At the ML-r2SCAN meta-GGA level, Ga4Cu3VSr2 (space group P-4m2, tetragonal) shows a ν of 0.281.